Estimates, from a fitted model

For each compound: ML-estimated Young's modulus [gigapascals]; ML-estimated ΔH_f [eV/atom]; ML-estimated mean atomic volume [Å³]; ML-estimated melting temperature [K]; ML-estimated bulk modulus [GPa]
Ti0.9In0.1: 130, -0.10, 17.89, 1671, 100
Al3Mg2: 74, -0.04, 19.20, 911, 57
C6GaTi9V4: 270, -0.72, 12.49, 2220, 180
Nb0.22Mn2.78: 200, -0.07, 12.75, 1588, 130
Zr0.75Ti0.25C0.98: 410, -1.0, 12.56, 3477, 220
VC2: 380, -0.15, 8.79, 2381, 230
Hf0.94Se0.06 (P63/mmc): 140, -0.24, 22.0, 2243, 110
N4TaZn4Zr: 220, -0.75, 12.20, 1634, 160
HMg2N: 150, -0.67, 11.35, 1507, 79
Ta0.87Au0.13C: 370, -0.56, 11.47, 2861, 290
BaCuSb: 76, -0.75, 28.8, 1342, 49
BO2S: 32, -1.7, 15.01, 524, 16
As8B4Mn9P2: 140, -0.28, 14.69, 1320, 90
Co0.15ZnMn2.85N0.96 (Pm-3m): 190, -0.32, 11.97, 1342, 140
Co3.04Al0.88Nb0.064Zr0.016: 170, -0.23, 11.82, 1451, 170
Ba1.96Sr0.04Co1.67Cd: 28, -0.02, 31.2, 789, 25